Neural-network predictions for materials that may not exist

Within ML-r2SCAN, amorphous Ir51P24B25 (remark: a learned potential made the glass; the modulus is about 15% above a fully relaxed glass's) is found to have an E of 150 GPa.
Within ML-r²SCAN+rVV10, amorphous (Al2O3)0.235(SrO)0.407(TiO2)0.21(HfO2)0.148 (remark: a learned potential made the glass) is found to have an E of 88 GPa.